Surrogate-model predictions

formula  method  remark  work of separation [J/m²]
thorium(110) (Fm-3m)/Pt2Te3(0001) (R-3m) interface  ML-r2SCAN+rVV10  -  1.81
dititanium nitride (110) (P42/mnm)/PdHg(101) (P4/mmm) interface  ML-r2SCAN+rVV10  -  3.26
pentatungsten trisilicide (101) (W5Si3 type) covered by rhodium(111)  ML-r2SCAN+rVV10  this method has passed no lab check, and failed one on pairs that react  5.35
MgPdF6(01-12) (R-3)/AlInN2(010) (Pmc21) [wurtzite (10-10)] interface  ML-r2SCAN+rVV10  -  1.35
SrMg2As2(0001) (P-3m1)/ceria(110) (Fm-3m) interface  ML-r2SCAN+rVV10  -  1.74
P-31m BaSb2O6(10-11) on R-3c InF3(10-14)  ML-r2SCAN+rVV10  -  1.4
dihafnium sulfide (0001) (P63/mmc)/iron diarsenide (010) (Pnnm) interface  ML-r2SCAN+rVV10  this method failed a lab check: work of separation  3.31
iridium(100) (Fm-3m)/thallium bromide (110) (Pm-3m) interface  ML-r2SCAN+rVV10  this method failed a lab check: work of separation  1.31
PdGa(110) (P213)/zinc sulfide (110) (F-43m) interface  ML-r2SCAN+rVV10  this method failed a lab check: work of separation  1.05
LaGa2(10-12) (P6/mmm)/germanium telluride (100) (Fm-3m) interface  ML-r2SCAN+rVV10  this method failed a lab check: work of separation  1.71
zinc monoantimonide (100) (Pbca)/sodium chloride (110) (Fm-3m) interface  ML-r2SCAN+rVV10  -  0.18
Zr3Te(110) (I-4)/MgAl2C2(0001) (P-3m1) interface  ML-r2SCAN+rVV10  this method failed a lab check: work of separation  3.18
Pm-3m Sc3InN(100) on P-3m1 Ti2O(0001)  ML-r2SCAN+rVV10  -  3.09
P42/n Hf3Ge(100) on Pnma IrGe(011)  ML-r2SCAN+rVV10  -  4.21
Cu3Al(100) (Pmmn)/cobalt(111) (Fm-3m) interface  ML-r2SCAN+rVV10  -  4.12
Fddd TiSi2(111) on P4/nmm InBi(001)  ML-r2SCAN+rVV10  -  0.75
P63mc MgTe(11-20) on Fm-3m Ar(100)  ML-r2SCAN+rVV10  -  0.12
molybdenum digermanide (100) (Pnma)/tantalum monoboride (111) (Cmcm) interface  ML-r2SCAN+rVV10  -  3.23
platinum(111) (Fm-3m)/niobium monoxide (110) (Pm-3m) interface  ML-r2SCAN+rVV10  -  3.41
barium hexafluorostannate (10-10) (R-3)/erbium oxyselenide (01-11) (P-3m1) interface  ML-r2SCAN+rVV10  -  0.61
AgScSe2(10-10) (P-3m1)/titanium dioxide (110) (P42/mnm) interface  ML-r2SCAN+rVV10  -  1.21
R-3m PdCoO2(01-15) on Pm-3m BaMoO3(110)  ML-r2SCAN+rVV10  -  1.53
iron(100) (Im-3m)/potassium hydride (100) (Fm-3m) interface  ML-r2SCAN+rVV10  this method failed a lab check: work of separation  0.66
titanium silicon carbide (0001) (P63/mmc)/lanthanum dihydride (111) (Fm-3m) interface  ML-r2SCAN+rVV10  -  2.61
platinum manganese (110) (P4/mmm)/Gd2BiO2(103) (I4/mmm) interface  ML-r2SCAN+rVV10  -  2.05
Ca-terminated calcium stannate (010) (orthorhombic perovskite type) covered by palladium(111)  ML-r2SCAN+rVV10  this method failed a lab check: a work of adhesion's change between two substrates  1.18
bismuth oxytelluride (101) (I4/mmm)/lutetium orthovanadate (100) (I41/amd) interface  ML-r2SCAN+rVV10  -  0.45
holmium monotelluride (100) (Fm-3m)/titanium diboride (10-12) (P6/mmm) interface  ML-r2SCAN+rVV10  -  2.23
BaZrN2(001) (P4/nmm)/germanium telluride (100) (Fm-3m) interface  ML-r2SCAN+rVV10  -  0.69
aluminum(111) (Fm-3m)/MgAg(100) (Pm-3m) interface  ML-r2SCAN+rVV10  -  1.89
copper(110) (Fm-3m)/strontium molybdate (112) (I41/a) interface  ML-r2SCAN+rVV10  this method failed a lab check: work of separation  0.86
Pnma GeSe(001) on P-43m Cu3NbS4(110)  ML-r2SCAN+rVV10  -  0.51